Machine-learning estimates, not calculations

We ran ML-r2SCAN+rVV10 on monoclinic Pt₃Si(101̄) on top of orthorhombic BiNbO₄(010) (remark: this method failed a lab check: work of separation) and found that its work of separation (WoS) is 1.2 J m-2.
When B2 NdZn(110) on top of tetragonal NbPd₃(112) is calculated with ML-r2SCAN+rVV10, the work of separation (WoS) is 3 J m-2.
We ran ML-r2SCAN+rVV10 on a Sn(100)/NbSi₂(112̄1) stack (remark: this method has passed no lab check, and failed one on pairs that react) and found that its interfacial cleavage energy is 1.8 J m-2.
When orthorhombic SrSn(010) on top of cubic Cu₃TaSe₄(110) is calculated with ML-r2SCAN+rVV10 (remark: this method failed a lab check: work of separation), the work of separation (WoS) is 1 J m-2.
When body-centered cubic Mo(111) on top of cubic NbN(100) is calculated with ML-r2SCAN+rVV10, the work of separation (WoS) is 3.1 J m-2.
We ran ML-r2SCAN+rVV10 on α-Ta(100) on top of fcc Cu(111) and found that its work of separation (WoS) is 3.6 J m-2.
We ran ML-r2SCAN+rVV10 on ζ-Fe2N-type W₂C(101) on top of hexagonal Ti₂GaC(0001) and found that its work of separation (WoS) is 4.8 J m-2.
We ran ML-r2SCAN+rVV10 on orthorhombic Pd₃S(001) on top of hexagonal Nb₃Te₄(101̄0) and found that its work of separation (WoS) is 1.9 J m-2.
We ran ML-r2SCAN+rVV10 on orthorhombic V₃B₄(001) on top of rhombohedral double perovskite Ba₂BiSbO₆(101̄4) (remark: this method failed a lab check: work of separation) and found that its work of separation (WoS) is 2.9 J m-2.
When cubic Ge(100) on top of M'-type GdTaO₄(010) is calculated with ML-r2SCAN+rVV10, the work of separation (WoS) is 0.6 J m-2.
When orthorhombic Ba₂ZnSb₂(010) on top of cubic C(100) is calculated with ML-r2SCAN+rVV10, the work of separation (WoS) is 0.9 J m-2.
We ran ML-r2SCAN+rVV10 on orthorhombic PtSi(011) on top of monoclinic Ca₃V₂O₈(100) (remark: this method failed a lab check: work of separation) and found that its work of separation (WoS) is 1.7 J m-2.
We ran ML-r2SCAN+rVV10 on cubic ScPd₃(100) on top of cubic IrP₃(100) (remark: this method failed a lab check: work of separation) and found that its work of separation (WoS) is 3.7 J m-2.
We ran ML-r2SCAN+rVV10 on anti-Ruddlesden-Popper Na₄OI₂(001) on top of cubic C(111) and found that its work of separation (WoS) is 0.4 J m-2.
We ran ML-r2SCAN+rVV10 on orthorhombic V₃B₄(110) on top of orthorhombic SrSn(010) and found that its work of separation (WoS) is 1.5 J m-2.
When C2/m NbTe2(20-1) on P21/m Pt6Si5(001) is calculated with ML-r2SCAN+rVV10, the work of separation (WoS) is 1.4 J m-2.
We ran ML-r2SCAN+rVV10 on hexagonal Tb(101̄0) on top of D03 LaMg₃(100) and found that its work of separation (WoS) is 1.9 J m-2.
We ran ML-r2SCAN+rVV10 on hexagonal ScB₂(0001) on top of hexagonal ZnO(101̄0) (remark: this method failed a lab check: work of separation) and found that its work of separation (WoS) is 3.5 J m-2.
When CuPd(110) on TaN(001) (rock salt structure) is calculated with ML-r2SCAN+rVV10 (remark: this method has passed no lab check, and failed one on pairs that react), the interfacial cleavage energy is 3 J m-2.
When a Rh(111)/B-terminated Ta₂B(001) stack is calculated with ML-r2SCAN+rVV10 (remark: this method has passed no lab check, and failed one on pairs that react), the interfacial cleavage energy is 5.3 J m-2.
We ran ML-r2SCAN+rVV10 on Fd-3m YPt2(110) on P-31m Ta2N(10-10) and found that its work of separation (WoS) is 3.5 J m-2.
We ran ML-r2SCAN+rVV10 on F-43m GaAs(110) on Pnma Ca3AsN(100) and found that its work of separation (WoS) is 0.6 J m-2.
When B2 SmRh(110) on top of cubic V₃Ge(100) is calculated with ML-r2SCAN+rVV10, the work of separation (WoS) is 3.3 J m-2.
We ran ML-r2SCAN+rVV10 on cubic Co₂MnSi(111) on top of orthorhombic Zr₃AlN(001) and found that its work of separation (WoS) is 4 J m-2.
When wurtzite-stannite Cu₂CdSiSe₄(010) on top of orthorhombic InS(010) is calculated with ML-r2SCAN+rVV10, the work of separation (WoS) is 0.3 J m-2.
We ran ML-r2SCAN+rVV10 on P2/c InNbO4(010) on P63/mmc LiO(0001) and found that its work of separation (WoS) is 1.1 J m-2.
We ran ML-r2SCAN+rVV10 on rhombohedral GeSb₂Te₄(0001) on top of β-ThCl₄(100) and found that its work of separation (WoS) is 0.2 J m-2.
When tetragonal CoPt(001) on top of monoclinic Pd₇Se₂(101̄) is calculated with ML-r2SCAN+rVV10, the work of separation (WoS) is 3.6 J m-2.
We ran ML-r2SCAN+rVV10 on rhombohedral RbNdO₂(101̄4) on top of tetragonal ZnGa₂S₄(100) and found that its work of separation (WoS) is 0.6 J m-2.
We ran ML-r2SCAN+rVV10 on cubic BaSnO₃(100) on top of hexagonal PrBr₃(101̄1) and found that its work of separation (WoS) is 0.7 J m-2.
When tetragonal CdAs₂(100) on top of monoclinic Te₂O₅(101̄) is calculated with ML-r2SCAN+rVV10, the work of separation (WoS) is 1.3 J m-2.
We ran ML-r2SCAN+rVV10 on Fm-3m BaF2(110) on I41/amd HfSiO4(100) and found that its work of separation (WoS) is 1.1 J m-2.